Machine-learning estimates, not calculations

gallium nitride, substitutional aluminum on the gallium site complexed with cobalt at an interstitial site (Al_Ga–Co_i) / ML-predicted HSE06 / Eb (> 0 is attractive) for (Al_Ga-Co_i)[+2] from Al_Ga[0] + Co_i[+2] -0.01 eV
cubic scandia (Ia-3), substitutional niobium on the scandium site complexed with substitutional silicon on the oxygen site (NbSc–SiO) / ML-predicted HSE06 / Eb (> 0 is attractive) for (Nb_Sc-Si_O)[-2] from Nb_Sc[0] + Si_O[-2] 1.22 eV
4H-silicon carbide, lithium at an interstitial site complexed with oxygen at an interstitial site (Li_i–O_i) / ML-predicted HSE06 / Eb (> 0 is attractive) for (Li_i-O_i)[+1] from Li_i[+1] + O_i[0] 1.06 eV
β-gallium(III) oxide (C2/m), substitutional aluminum on the gallium site complexed with substitutional cadmium on the gallium site (AlGa–CdGa) / ML-HSE06 / Eb (> 0 is attractive) for (Al_Ga-Cd_Ga)[0] from Al_Ga[0] + Cd_Ga[0] 0.07 eV
rutile titanium dioxide (P42/mnm), substitutional phosphorus on the oxygen site complexed with hydrogen at an interstitial site (P_O–H_i) / ML-HSE06 / Eb (> 0 is attractive) for neutral defects 1.78 eV
monoclinic hafnia (P21/c), substitutional tungsten on the hafnium site complexed with chromium at an interstitial site (W_Hf–Cr_i) / estimated HSE06 / Eb (> 0 is attractive) for (W_Hf-Cr_i)[-3] from W_Hf[-1] + Cr_i[-2] 0.91 eV
monoclinic ordered Hf0.5Zr0.5O2 (Pc), substitutional tellurium on the oxygen site complexed with copper at an interstitial site (Te_O–Cu_i), compositionally ordered alloy / ML-HSE06 / Eb (> 0 is attractive) for (Te_O-Cu_i)[+8] from Te_O[+6] + Cu_i[+2] -1.54 eV
aluminum nitride, substitutional silver on the aluminum site complexed with substitutional yttrium on the aluminum site (AgAl–YAl) / ML-predicted HSE06 / Eb (> 0 is attractive) for Fermi energy at mid-gap 0.12 eV
bixbyite indium(III) oxide (Ia-3), substitutional sodium on the indium site complexed with substitutional yttrium on the indium site (NaIn–YIn) / ML-predicted HSE06 / Eb (> 0 is attractive) for (Na_In-Y_In)[-2] from Na_In[-2] + Y_In[0] 0.04 eV
α-quartz germania, substitutional tantalum on the germanium site complexed with chromium at an interstitial site (Ta_Ge–Cr_i) / ML-estimated HSE06 / Eb (> 0 is attractive) for (Ta_Ge-Cr_i)[+1] from Ta_Ge[+1] + Cr_i[0] 0.57 eV
indium phosphide, substitutional aluminum on the indium site complexed with substitutional copper on the indium site (AlIn–CuIn) / surrogate HSE06 / Eb (> 0 is attractive) for neutral defects 0.05 eV
rhombohedral perovskite LAO, substitutional calcium on the aluminum site complexed with substitutional copper on the aluminum site (CaAl–CuAl) / surrogate HSE06 / Eb (> 0 is attractive) for Fermi energy at the conduction band edge -0.22 eV